Machine-learning estimates, not calculations

At the surrogate HSE06 level, an In–Zr defect pair (In_Zn–Zr_Zn) in wurtzite ZnO shows a pairing energy (energy cost of separating the pair) for neutral defects of -0.88 eV.

According to ML-predicted HSE06, Mg on Si's site next to Zn on Si's site in beta-Si3N4 [P63/m] has a pairing energy (energy cost of separating the pair) for E_F at midgap of -2.09 eV.

According to ML-estimated HSE06, an I–W defect pair (I_O–W_Zr) in monoclinic ZrO₂ [P2₁/c] has a pairing energy (energy cost of separating the pair) for (I_O–W_Zr)••••• formed from I_O••• + W_Zr•• of -0.86 eV.

At the ML-HSE06 level, F on N's site next to S on N's site in wurtzite GaN [P63mc] shows a pairing energy (energy cost of separating the pair) for (F_N–S_N)• formed from F_N× + S_N• of 0.69 eV.

According to surrogate HSE06, a Be–H defect pair (Be_Zr–Hᵢ) in monoclinic ordered Hf₀.₅Zr₀.₅O₂ [Pc] (alloy with ordered site occupancy) has a pairing energy (energy cost of separating the pair) for neutral defects of 5.08 eV.

At the surrogate HSE06 level, a Cl–Co defect pair (Cl_C–Coᵢ) in 3C-SiC [F4̄3m] shows a pairing energy (energy cost of separating the pair) for (Cl_C–Coᵢ)•••• formed from Cl_C••• + Coᵢ• of -1.75 eV.

According to estimated HSE06, a F–Li defect pair (F_O–Liᵢ) in monoclinic HfO₂ [P2₁/c] has a pairing energy (energy cost of separating the pair) for (F_O–Liᵢ)′′ formed from F_O′ + Liᵢ′ of 0.57 eV.

At the ML-predicted HSE06 level, C on O's site next to interstitial K in MgO [Fm-3m] shows a pairing energy (energy cost of separating the pair) for E_F at midgap of 0.61 eV.

According to ML-predicted HSE06, a Te–Y defect pair (Te_O–Y_Si) in alpha-quartz SiO₂ [P3₂21] has a pairing energy (energy cost of separating the pair) for neutral defects of 2.93 eV.

According to surrogate HSE06, a C–Sr defect pair (C_O–Sr_Al) in corundum (Al₂O₃) has a pairing energy (energy cost of separating the pair) for (C_O–Sr_Al)′ formed from C_O× + Sr_Al′ of 0.6 eV.

According to estimated HSE06, an Al–C defect pair (Al_Ga–C_As) in ZB GaAs has a pairing energy (energy cost of separating the pair) for (Al_Ga–C_As)′ formed from Al_Ga× + C_As′ of 0.07 eV.